Crystal	Space group	Functional	Predicted bandgap energy [eV]
orthorhombic CsCuTe₃Se	P2₁2₁2₁	ML-HSE	1.4
orthorhombic BaCu₂In₈O₁₅	Cmc2₁	ML-HSE	2.5